According to ML-HSE06+SOC, GaAsSb (Sb content 31.25%)/In0.1875Ga0.8125As0.875Sb0.125 on GaAs(110) (remark: this method failed a lab check) has a hole barrier from the first layer into the second of 0.16 eV. At the ML-HSE level, Ce4TiO4Se4 (C2/m) shows an estimated band gap of 0.82 eV. At the ML-r²SCAN level, a neutral N vacancy in Mg2InNbN4 (Pc) (N-rich) shows a formation energy of 3.21 eV. According to ML-r²SCAN+rVV10, melt-quenched amorphous silicon calcium oxynitride (Ca/(Si+Ca) = 0.21, N/(N+O) = 0.12) (remark: a learned potential made the glass) has a formation energy of -2.80 eV/atom.